The following values are all machine-learning estimates of the named functional's results, rather than calculations or measurements. Some random noise has been added.

The estimated HSE06 pair binding energy (neutral pair from neutral constituents, > 0 is attractive) for the chlorine–sulfur complex (Cl_O–S_i) in anatase (titanium dioxide) is 2.0 eV.
Q: What is the estimated HSE06 binding energy (positive if they attract) (between neutral defects) for the Zr-Zr pair (Zr_Si–Zr_i) in alpha-quartz SiO2? A: 1.7 eV.
The short answer is that the estimated HSE06 pair binding energy for neutral defects (positive means attraction) for an As(P)-C(P) pair in GaP is 0.11 eV.
The predicted binding energy for neutral defects (positive = bound) for Cu on Ge's site next to Li on Ge's site in rutile GeO2 (P42/mnm), using estimated HSE06, is 0.4 eV.
Modelling Ti substituting for In neighboring a vacant O site in cubic indium oxide with estimated HSE06, one finds that the association energy (neutral defects, positive = bound) is about -0.5 eV.
Applied to 1L-WSe₂ containing a single vanadium adatom and the gold adatom as nearest neighbours, estimated HSE06 gives the defect binding energy (pair and separate parts all uncharged, positive means bound) as 2.0 eV.
In the case of Au on Ga's site next to Re on Ga's site in β-Ga2O3 (C2/m), the binding energy for neutral pair from neutral constituents (energy released on pairing) from estimated HSE06 is 0.97 eV.
Result for a single manganese adatom as a nearest neighbour of one chromium atom adsorbed on the sheet in 1L-MoS₂, estimated HSE06 level, pair dissociation energy (energy needed to split the neutral pair into isolated neutral defects): 3.4 eV.
Note that the estimated HSE06 pairing energy (positive means attraction) for neutral defects for the complex formed by a Mo interstitial defect and a Hf interstitial defect in θ-aluminum(III) oxide (C2/m) is 1.7 eV.
In the estimated HSE06 description of interstitial Au next to interstitial Fe in InGaZnO4 (P2/m, an ordered alloy), the binding energy for neutral defects (isolated defects minus complex) is 0.7 eV.
As for a pair of adjacent defects in 1L-WS₂ comprising one manganese atom in place of a host W atom and one sulfur atom adsorbed on the sheet, the binding energy (cost of moving the two defects far apart, all species neutral) with estimated HSE06 comes out at about 1.3 eV.
Estimated HSE06 pairing energy (positive if bound) for neutral pair from neutral constituents for B on La's site next to interstitial H in hexagonal La2O3 (P-3m1): about 1.7 eV.
Evaluating the complex binding energy for neutral defects (energy released on pairing) for Mn on In's site next to O on P's site in zinc-blende InP (F-43m) with estimated HSE06 gives -0.13 eV.
